Values estimated by a neural network for known or invented materials (not simulated directly).

[ML-r²SCAN+rVV10 with HSE06 band edges] hexagonal ScB2 (10-11) on a cubic Ge (111) substrate (remark: this method failed a lab check): n-type barrier height = 0.58 eV
[ML-r²SCAN+rVV10 with HSE06 band edges] TiAl (101)/SiC (110) (zinc blende type): n-type barrier height = 0.47 eV
[ML-r²SCAN+rVV10] face-centered cubic Ag (110) on a Pb (110) [Fd-3m] substrate (remark: this method failed a lab check): work of interfacial separation = 1.52 J m⁻²
[ML-r2SCAN] AgB2Ca2O6 [C2/m, #12]: elastic shear modulus = 32.3 GPa
[ML-r²SCAN+rVV10] AgInSeTe [Cc, #9] (remark: without LO-TO splitting): maximum zone-center phonon frequency (no LO-TO splitting) = 201 cm⁻¹
[ML-HSEsol] BiF6KY [Pmmm, #47]: estimated electronic band gap = 0.10 eV
[ML-r2SCAN] bismuth in platinum at 500 K: GB segregation free energy = -0.73 eV
[ML-r²SCAN with HSE06 band edges] ScRh on top of InGaP2 (001) (remark: this method failed a lab check): n-type barrier height = 0.60 eV
[ML-HSE06] Ag4Br7K2ScTe [P-1, #2]: estimated electronic band gap = 2.67 eV
[ML-r2SCAN] Y3In3Pd8Pt2Au2 [P63/mmc]: elastic shear modulus = 44.7 GPa
[ML-r2SCAN] F6Fr2InRb [Fm-3m, #225] (remark: without LO-TO splitting): maximum zone-center phonon frequency (no LO-TO splitting) = 490 cm⁻¹
[ML-r2SCAN] AlSb16Si7Zn8 [I-4, #82], (310) surface plane: surface formation energy = 0.66 J m⁻²